| compound | symmetry | functional | formation energy per atom [eV/atom] |
|---|---|---|---|
| La3Al3Ge2 | Cmcm | ML-r2SCAN meta-GGA | -0.67 |
| CaPt3O6 | C2/m | ML-r2SCAN+D4 | -1.09 |
| trigonal As2CdSi20 | P-3m1, no. 164 | ML-r2SCAN meta-GGA | 0.01 |
| tetragonal Cd24Hg7S32W | P-42m, no. 111 | ML-r2SCAN+rVV10 | -0.58 |
| monoclinic O8P2SiZn | C2/m, no. 12 | ML-r2SCAN meta-GGA | -2.38 |
| Na3B3O5(OH)2 | Pnma | ML-r2SCAN meta-GGA | -2.18 |
| tetragonal H3HfNbTe3 | I4/m, no. 87 | ML-r2SCAN+rVV10 | -0.49 |
| monoclinic AgCrF4 | P2_1/c, no. 14 | ML-r2SCAN+U | -2.46 |